Surrogate-model predictions for materials that may not exist (not first-principles results).

an ML model of the study of adsorption in HSE06 (starting from r2SCAN's structures) run on cubic Co3Al [Fm-3m, No. 225], (110) face finished: adsorption energy E_ads of H at the HSE06 level = -0.72 eV
an ML model of the study of adsorption in HSE06+D4 (starting from r2SCAN's structures) run on rhombohedral Y8GeSe4S3 [R-3m, No. 166], (11-26) face finished: S adsorption energy (HSE06+D4) = -2.01 eV